Surrogate-model predictions (not calculations)

## orthorhombic Mg₄BiAs₃Rh₇ in Pmm2
ML-DFT (r2SCAN) results
free-carrier plasma frequency: 3.5 eV

## Ca2MgIn6 in P6/mmm
ML-DFT (r2SCAN) results
free-carrier plasma frequency: 5.7 eV

## tetragonal Co₂ZnSi in P4/mmm
ML-DFT (r2SCAN) results
free-carrier plasma frequency: 4.6 eV

## tetragonal NiCuZn₅ in P4/mmm
ML-DFT (r2SCAN) results
free-carrier plasma frequency: 7.9 eV